Provenance: each value below was estimated by a machine-learned model emulating the named method, and none was calculated or measured. Some random noise has been added.

If ML-estimated HSE is used for the tellurium–boron complex (TeO–BGe) in α-quartz GeO2, the resulting complex binding energy (> 0 is attractive) for neutral defects is 2.1 eV.
System: Vac_{W}-Cu_{W} in 2H-tungsten(IV) selenide; functional: ML-estimated HSE; association energy (positive means attraction) for neutral defects: about 0.4 eV.
As for a complex of an aluminum interstitial and a manganese interstitial (Al_i–Mn_i) in rutile germanium dioxide, the binding energy of the complex (positive = bound) for neutral pair from neutral constituents with ML-estimated HSE comes out at -0.3 eV.
At the ML-estimated HSE level, the complex binding energy for neutral pair from neutral constituents (energy released on pairing) for a defect pair of vanadium replacing La and Pt replacing La in hexagonal lanthanum oxide is 1.7 eV.
The predicted pairing energy (isolated neutral defects minus neutral pair, positive if bound) for one Ag atom adsorbed on the sheet and N occupying one Se site in adjacent positions in the monolayer MoSe2 lattice, using ML-estimated HSE, is 2.5 eV.
Checked the ML-estimated HSE binding energy (positive if they attract) (between neutral defects) for the cobalt–oxygen complex (Co_{i}–O_{i}) in GaP and got 1.32 eV.
For Cr on a lattice site neighboring the Fe interstitial in diamond (C), we find the ML-estimated HSE E_bind for neutral pair from neutral constituents (energy cost of separating the pair) to be 4.9 eV.
The entry for a C-for-Si substitution complexed with an As-for-O substitution in alpha-quartz silicon(IV) oxide records the ML-estimated HSE binding energy (positive if they attract) (between neutral defects) as 1.8 eV.
